Estimates, from a fitted model

ML-estimated compression modulus [gigapascals]
TaBTe, 66
Zn0.74Fe0.18Mg0.08Al1.7Ga0.3O4, 210
Sm2C2O7, 106
CaYSi4N7 [P63mc], 185
CaAsO3, 67
CaTiCl6, 14.3
KCr(GeO3)2, 89
AgB, 122
TiC0.392N0.588, 276
Fe2PtGa, 178
Au0.1Pd0.9Te2 [P-3m1], 63
CrTe4ZnB, 36.7
GeCoO2, 84
Ta2Fe4SnO11, 175
WMo2O9 [P21/c], 41.4
Mn2NC [P63/mmc], 166